Machine-learning estimates, not calculations

formula & symmetry & case & method & remark & result \\
\hline
bixbyite In2O3 & Ia-3 & C_O-Cl_O complex & ML-predicted HSE06 & - & reaction energy gain for C_O(+2) + Cl_O(+1) + 2 e⁻ → C_O–Cl_O(+1) 0.06 eV \\
monoclinic ZrO2 & P21/c & C interstitial and one Si atom in place of a host Zr atom on neighbouring sites & ML-estimated HSE06 & - & equilibrium binding energy at the conduction band's bottom 0.78 eV \\
wurtzite ZnO & - & Ba_Zn-Be_i pair & ML-predicted HSE06 & - & binding energy at E_F = the conduction band's bottom 0.22 eV \\
C-type Y2O3 & - & Mn_Y-Ni_i pair & surrogate HSE06 & - & stabilization energy of the pair in Mn_Y(-1) + Ni_i(+1) → Mn_Y–Ni_i(0) 1.22 eV \\
wurtzite BeO & - & B occupying one Be site immediately neighbouring the Nb-on-Be substitution & ML-estimated HSE06 & - & binding energy associated with B_Be(+1) + Nb_Be(0) → B_Be–Nb_Be(+1) 0.63 eV \\
wurtzite GaN & P63mc & one Zn atom in place of a host Ga atom in the first coordination shell of the Hf_Ga substitutional defect & estimated HSE06 & - & binding energy of the neutral pair 3.43 eV \\
α-quartz GeO2 & P3121 & complex of an Ag_Ge substitution and a F_O substitution & surrogate HSE06 & - & binding energy (positive if they attract) (Ag_Ge(+1) + F_O(+1) → Ag_Ge–F_O(+2)) 0.56 eV \\
YF3 & - & Sn atom at an interstitial site in charge state 0, orthorhombic & ML-estimated r2SCAN & - & migration enthalpy 0.68 eV \\
beta-Si3N4 & - & nearest-neighbour configuration of Ca on the Si sublattice and one C atom in place of a host Si atom & surrogate HSE06 & shallow levels aren't counted & -1/-2 ionization level above the VBM 2.19 eV \\
cubic ZnSe & - & interstitial Mn atom as a nearest neighbour of one N atom in place of a host Se atom & ML-estimated HSE06 & - & binding energy of the pair in charge state +2 1.93 eV \\
2H-AlN & - & O interstitial beside Si in place of one Al atom & estimated HSE06 & - & binding energy (positive if they attract) (Si_Al(+1) + O_i(0) → Si_Al–O_i(+1)) 0.16 eV \\
α-quartz SiO2 & - & interstitial C immediately neighbouring a single S atom replacing O & estimated HSE06 & shallow levels aren't counted & transition level above valence band (-1/-2) 5.9 eV \\
zinc-blende GaSb & F-43m & Ba_Ga-Ga_Sb complex & ML-HSE06 & - & complex binding energy for total charge -3 -0.29 eV \\
sinoite (Si2N2O) & - & Ca on Si's site next to a vacancy of N & surrogate HSE06 & shallow levels aren't counted & -1/-2 thermodynamic level (from VBM) 5.09 eV \\
silicon & - & complex of the Fe_i defect and Bi occupying one Si site at nearest-neighbour separation & ML-HSE06 & - & binding energy, neutral complex from neutral partners 0.09 eV \\
diamond (C) & - & Ni in an interstitial position complexed with vanadium in an interstitial position & ML-estimated hybrid DFT (HSE06) & - & pairing energy (positive = bound) for neutral pair from neutral constituents 2.38 eV \\
Ta & - & Sr on Ta moving with a neighbouring V_Ta, bcc & ML-r2SCAN & - & migration energy 1.34 eV \\
monoclinic HfO2 & P21/c & Si on the O site next to a Be atom at an interstitial site & ML-HSE06 & - & binding energy (positive if they attract) (between neutral defects) 4.21 eV \\
CuAu-I ordered InGaAs2 & P-4m2 & single Y atom replacing Ga immediately neighbouring the Sr_Ga substitutional defect, an ordered alloy & ML-predicted HSE06 & shallow levels aren't counted & position of the 0/-1 level above the VBM 0.1 eV \\
zinc-blende InP & F-43m & Nb replacing an In atom next to a Zn_In substitution & surrogate HSE06 & shallow levels aren't counted & energy of the +1/0 transition above the valence band top 1.04 eV \\
YOF & - & mobile interstitial Ba carrying total charge +2, rhombohedral & ML-r2SCAN & - & activation energy for migration 1.82 eV \\
zinc-blende SiGe & F-43m & O at a site normally held by Ge next to B at a site normally held by Ge, an ordered alloy & estimated HSE06 & - & stabilization energy of the pair in B_Ge(-1) + O_Ge(0) → B_Ge–O_Ge(-1) 0.14 eV \\
h-BN & P63/mmc & Li_B-C_i pair & ML-estimated HSE06 & - & binding energy associated with Li_B(-1) + C_i(0) → Li_B–C_i(-1) 3.28 eV \\
Cu2O & Pn-3m & complex of a Cu_O substitution and substitutional Li on the Cu sublattice & ML-HSE06 & - & E_B (neutral) 0.24 eV \\